Estimated by a model fitted to DFT

Formula, Symmetry, Case, Functional, Remark, Result
α-alumina, -, substitutional In on the Al site neighboring substitutional Zr on the Al site, ML-predicted HSE06, shallow levels aren't counted, (1-/2-) defect level above the top of the valence band 7.73 eV
Si, Fd-3m, "C migration by the interstitial mechanism, diamond-cubic, charge -2", estimated r2SCAN, -, migration barrier 0.66 eV
LaAlO3, R-3c, "Au migration by the interstitial mechanism, rhombohedral, charge +1", ML-estimated r2SCAN, -, migration barrier 1.13 eV
SnO2, P42/mnm, "W migration by the interstitial mechanism, rutile, charge +4", estimated HSE06, -, migration barrier 1.56 eV
fluorite calcium fluoride, -, substitutional Mg on the Ca site neighboring substitutional Zr on the Ca site, estimated HSE06, -, association energy (> 0 is attractive) for neutral pair from neutral constituents 0.24 eV
tungstenite (tungsten disulfide), "P6₃/mmc, #194", substitutional Nb on the W site neighboring substitutional P on the W site, ML-predicted HSE06, -, association energy (> 0 is attractive) for neutral pair from neutral constituents 0.1 eV
ordered ferroelectric Hf₀.₅Zr₀.₅O₂, -, "Pᵢ diffusion, 3+ charge state", surrogate r2SCAN, -, migration barrier 1.41 eV
tetragonal zirconia, -, "Cᵢ diffusion, 2+ charge state", estimated r2SCAN, -, migration barrier 1.26 eV
4H-SiC, P63mc, Ge on C's site next to interstitial O, ML-HSE06, -, association energy (> 0 is attractive) for (Ge_C-Oᵢ)⁰ formed from Ge_C⁰ + Oᵢ⁰ 0.02 eV
tetragonal SrTiO3, I4/mcm, Al on Ti's site next to Ga on Sr's site, ML-predicted HSE06, -, association energy (> 0 is attractive) for (Al_Ti-Ga_Sr)²⁺ formed from Al_Ti¹⁺ + Ga_Sr¹⁺ 0.25 eV
SiGe, F-43m, "Co migration by the interstitial mechanism, ordered zinc-blende, charge 0", ML-estimated r2SCAN, -, migration barrier 0.42 eV
orthorhombic yttrium fluoride, -, "Sbᵢ diffusion, 3+ charge state", ML-predicted r2SCAN, -, migration barrier 1.7 eV
HfO2, Pca21, "Ba migration by the interstitial mechanism, polar orthorhombic, charge +2", ML-predicted HSE06, -, migration barrier 2.13 eV
quartz-type germanium dioxide, -, substitutional S on the O site neighboring a K interstitial, surrogate HSE06, -, association energy (> 0 is attractive) for neutral pair from neutral constituents 0.33 eV
cubic scandium oxide, -, substitutional Al on the Sc site neighboring substitutional La on the Sc site, estimated HSE06, -, association energy (> 0 is attractive) for (Al_Sc-La_Sc)¹⁻ formed from Al_Sc¹⁻ + La_Sc⁰ 0.32 eV
bixbyite indium oxide, "Ia3̄, #206", substitutional Na on the In site neighboring substitutional Sn on the In site, ML-predicted HSE06, -, association energy (> 0 is attractive) for (Na_In-Sn_In)¹⁺ formed from Na_In⁰ + Sn_In¹⁺ 0.3 eV
aluminum nitride, -, Al on the N site neighboring substitutional Nb on the Al site, surrogate HSE06, shallow levels aren't counted, (4+/2+) defect level above the top of the valence band 1.7 eV
cuprite cuprous oxide, -, "Agᵢ diffusion, 1+ charge state", surrogate r2SCAN, -, migration barrier 0.18 eV
indium phosphide, -, substitutional B on the In site neighboring substitutional Be on the In site, ML-estimated HSE06, -, association energy (> 0 is attractive) for (B_In-Be_In)¹⁻ formed from B_In⁰ + Be_In¹⁻ -0.16 eV
zinc oxide, -, substitutional Al on the Zn site neighboring substitutional C on the O site, ML-HSE06, -, association energy (> 0 is attractive) for (Al_Zn-C_O)⁰ formed from Al_Zn¹⁺ + C_O¹⁻ 0.72 eV
beta-gallium oxide, "C2/m, #12", substitutional Zn on the Ga site neighboring a F interstitial, estimated HSE06, -, association energy (> 0 is attractive) for (Zn_Ga-Fᵢ)¹⁺ formed from Zn_Ga¹⁺ + Fᵢ⁰ 0.51 eV
sinoite (disilicon dinitride oxide), -, substitutional Al on the Si site neighboring substitutional Cl on the N site, surrogate HSE06, -, association energy (> 0 is attractive) for (Al_Si-Cl_N)³⁻ formed from Al_Si¹⁻ + Cl_N²⁻ -0.83 eV
gallium phosphide, -, substitutional F on the P site neighboring a Ga monovacancy, ML-HSE06, -, association energy (> 0 is attractive) for neutral pair from neutral constituents 3.7 eV
α-quartz SiO2, P3221, "Mg on Si's site next to interstitial vanadium (V, which isn't a vacancy)", ML-predicted HSE06, -, association energy (> 0 is attractive) for neutral pair from neutral constituents 7.41 eV